Values estimated by a neural network for materials that may not exist:

Calculations on a RuO2(100) (P4_2/mnm) contact on La2TiO5(100) (Pnma) with ML-r²SCAN+rVV10 with HSE06 band edges (remark: this method failed a lab check) yield a Schottky barrier to the conduction band of 2.9 eV.
With ML-r²SCAN+rVV10 with HSE06 band edges, we obtain for an Al(110) (Fm-3m) contact on Ag2GeO3(011) (P2_12_12_1) (remark: this method failed a lab check) a Schottky barrier to the conduction band of -0.2 eV.
With ML-r²SCAN+rVV10 with HSE06 band edges, we obtain for an Au(110) (Fm-3m) contact on BiFeO3(11-20) (R3c) (remark: this method failed a lab check) a Schottky barrier to the conduction band of 1.3 eV.
With ML-r²SCAN+rVV10 with HSE06 band edges, we obtain for an YP(100) (Fm-3m) contact on ZnSe2(100) (Pa-3) (remark: this method failed a lab check) a Schottky barrier to the conduction band of 1.1 eV.
Calculations on P63/mmc Nd(0001) on Pn-3m SiC2N4(111) with ML-r²SCAN+rVV10 with HSE06 band edges (remark: this method failed a lab check; 4f levels left out) yield a Schottky barrier to the conduction band of 2.0 eV.
Calculations on P63/mmc Ti2AlN(0001) on Cmcm Ca3VN3(010) with ML-r²SCAN+rVV10 with HSE06 band edges (remark: this method failed a lab check) yield a Schottky barrier to the conduction band of 0.5 eV.
With ML-r²SCAN+rVV10 with HSE06 band edges, we obtain for P63/mmc PtSn(10-10) on C2/c Ta2O5(110) (remark: this method failed a lab check) a Schottky barrier to the conduction band of 1.4 eV.
Calculations on a C(0001) (P6_3/mmc) contact on AlF3(11-20) (R-3c) with ML-r²SCAN+rVV10 with HSE06 band edges (remark: this method failed a lab check) yield a Schottky barrier to the conduction band of 1.3 eV.
With ML-r²SCAN+rVV10 with HSE06 band edges, we obtain for an Au(111) (Fm-3m) contact on ZrOS(100) (P2_13) (remark: this method failed a lab check) a Schottky barrier to the conduction band of 1.7 eV.
Calculations on I4/mmm Pt2Si(100) on F-43m BeS(110) with ML-r²SCAN+rVV10 with HSE06 band edges (remark: this method failed a lab check) yield a Schottky barrier to the conduction band of 1.8 eV.
Calculations on P4/mmm FePd(100) on I4/mcm SrS2(112) with ML-r²SCAN+rVV10 with HSE06 band edges (remark: this method failed a lab check) yield a Schottky barrier to the conduction band of 1.3 eV.
With ML-r²SCAN+rVV10 with HSE06 band edges, we obtain for a Cu(100) (Fm-3m) contact on InF3(0001) (R-3c) (remark: this method failed a lab check) a Schottky barrier to the conduction band of 1.1 eV.
With ML-r²SCAN+rVV10 with HSE06 band edges, we obtain for a HfB2(11-20) (P6/mmm) contact on CrN(100) (Fm-3m) (remark: this method failed a lab check) a Schottky barrier to the conduction band of 0.4 eV.
Calculations on a W5Si3(110) (I4/mcm) contact on MgPdF6(21-3-2) (R-3) with ML-r²SCAN+rVV10 with HSE06 band edges (remark: this method failed a lab check) yield a Schottky barrier to the conduction band of 0.9 eV.
Calculations on a RuB2(110) (Pmmn) contact on ZrSiO4(110) (I4_1/amd) with ML-r²SCAN+rVV10 with HSE06 band edges (remark: this method failed a lab check) yield a Schottky barrier to the conduction band of 1.8 eV.
Calculations on P63/mmc Zr(0001) on R-3m B(10-11), fit 2 with ML-r²SCAN+rVV10 with HSE06 band edges (remark: this method failed a lab check) yield a Schottky barrier to the conduction band of 1.1 eV.